Task: estimate the ML-HSE06 with spin–orbit coupling result for the MgZnO (Mg content 12.5%)/AlGaN (Al content 87.5%) heterojunction on GaN(0001) (remark: this method failed a lab check).
Answer: electron barrier from the first layer into the second 1.33 eV

Task: estimate the ML-r²SCAN+rVV10 result for BeGaAsS (Pmn2₁, No. 31) (remark: without LO-TO splitting).
Answer: highest zone-center phonon 576 cm⁻¹

Task: estimate the ML-r²SCAN+rVV10 result for RaAg₂GeS₄ (I222, No. 23).
Answer: hole mass 0.51 m_e

Q: What does ML-r²SCAN+rVV10 give for La₄SbAs₂ (Cmcm, No. 63)?
A: The bulk modulus is 59 GPa.

Task: estimate the ML-r2SCAN result for yttrium titanium manganese silicide (Y₂TiMnSi₂) (P4̄m2, No. 115).
Answer: predicted band gap 0.00 eV

Q: What does ML-HSE06 give for a Pm substitutional on Pb (Pm_Pb) in PbZnTeO₆ (P321, No. 150) (remark: further charges may be stable; 4f levels left out)?
A: The transition level above valence band (+1/0) is 0.29 eV.

Task: estimate the ML-r2SCAN result for a hafnium disilicide/gallium nitride (0001̄) Schottky contact.
Answer: interface energy 0.18 J/m²

Q: What does ML-r²SCAN with HSE06 band edges give for a Te substitutional on Sb (Te_Sb) in Ba₃(BO₃)Sb (P6₃/mmc, No. 194) (remark: further charges may be stable)?
A: The transition level above valence band (+1/0) is 2.14 eV.

Task: estimate the ML-r²SCAN+rVV10 result for C₁₆H₁₀O₁₀Co₂ (C2/m, No. 12).
Answer: electron effective mass 4.7 electron masses

Task: estimate the ML-r²SCAN+D3 result for non-crystalline gallium-germanium-arsenic-tellurium (12 at.% Ga, 10 at.% Ge, 72 at.% As and 6 at.% Te) (remark: a learned potential made the glass).
Answer: formation energy -0.11 eV/atom

Q: What does ML-r2SCAN give for Tl₃Hf on top of a-HfO₂ (remark: a learned potential made the glass)?
A: The unrelaxed work of separation is 1.19 J/m².

Task: estimate the ML-r²SCAN+U result for the (100) surface of SrNiF4 (Cmc21) (from the bulk band edges).
Answer: ionization energy 6.52 eV

Q: What does an ML model of a dielectric-dependent hybrid with spin–orbit coupling give for the La₀.₅Bi₀.₅Al₀.₂₅Sc₀.₇₅O₃/BaTi₀.₇₅Ge₀.₂₅O₃ heterojunction on LaGa₀.₅Y₀.₅O₃(001) (remark: this method failed a lab check)?
A: The hole barrier from the first layer into the second is 0.67 eV.

Q: What does ML-r2SCAN give for non-crystalline Lu-Zn-O (cation ratio Lu:Zn = 74:26) (remark: a learned potential made the glass)?
A: The static dielectric constant is 15.2.

Task: estimate the ML-r²SCAN+rVV10 result for ScGaHfO5 (P2/m).
Answer: formation energy -3.30 eV per atom

Q: What does ML-r²SCAN+U give for MgRuSi₂O₆ (C2/c, No. 15) (T = 300 K)?
A: The isotopically pure lattice thermal conductivity is 10.4 W/(m K).

Q: What does ML-r²SCANh give for SnMg2Te3 (Imm2)?
A: The formation energy is -0.76 eV per atom.

Task: estimate the ML-PBE0 result for a C substitutional on N (C_N) in BN (P6₃/mmc, No. 194) (remark: further charges may be stable).
Answer: transition level above valence band (0/-1) 2.80 eV

Task: estimate the ML-HSE06 with spin–orbit coupling result for Si0.5625Ge0.4375/Si0.5Ge0.5 on Ge(001) (remark: this method failed a lab check).
Answer: electron barrier from the first layer into the second 0.06 eV

Task: estimate the ML-r²SCAN+rVV10 with HSE06 band edges result for a P substitutional on H (P_H) in C₁₂H₈ClNO₅S (P1̄, No. 2) (Δμ at the growth limit of lowest defect ΔHf) (remark: further charges may be stable).
Answer: formation energy with Fermi level in mid gap 3.12 eV

Q: What does ML-r²SCAN+rVV10 give for Cs₅Br₂Cl₃ (C2/m, No. 12)?
A: The formation energy is -2.19 eV per atom.

Task: estimate the ML-r²SCAN+rVV10 result for cesium rubidium silver chloride (CsRbAgCl₃) (P2₁/m, No. 11).
Answer: bulk modulus 16.8 GPa

Task: estimate the ML-r²SCAN and r²SCAN+rVV10 result for BaGe2Te2Se3 (I41/amd).
Answer: static dielectric constant 14.2

Task: estimate the ML-r2SCAN result for TlNp₃C₂NHF (R3m, No. 160).
Answer: shear modulus 48.2 GPa

Task: estimate the ML-r²SCAN+U result for cesium nickel technetium oxide (CsNiTc₂O₈) (C2/m, No. 12).
Answer: predicted band gap 0.00 eV

Task: estimate the ML model of a learned potential result for non-crystalline Si₂₅.₇Mg₈.₈Ti₃.₈O₄₉.₃N₁₂.₃.
Answer: density 2.65 g/cm³

Task: estimate the ML-RPBE result for the (110) face of Hf-Nb-Ru compound Hf₅NbRu₄ (P4/mmm, No. 123).
Answer: adsorption energy of OH by RPBE -1.84 eV

Task: estimate the ML-r²SCAN+rVV10 result for non-crystalline Ti₂₉.₁Y₅Si₁.₈O₅₃.₉N₁₀.₃ (remark: a learned potential made the glass).
Answer: density 4.17 g/cm³

Task: estimate the ML-r2SCAN result for the (011̄5) face of manganese nickel aluminum antimonide (MnNi₄Al₂Sb) (R3̄m, No. 166).
Answer: work function 4.44 eV

Q: What does ML-r²SCAN+rVV10 with HSE06 band edges give for cadmium fluoride (110) covered by CuAu(101)?
A: The electron barrier is 1.02 eV.

Q: What does ML-r2SCAN give for the (122) surface of KC6O3NH2Cl2 (P-1)?
A: The surface energy is 0.09 J/m².

Q: What does ML-r²SCAN+rVV10 give for PaHPo2 (R3m)?
A: The electron effective mass is 3.2 electron masses.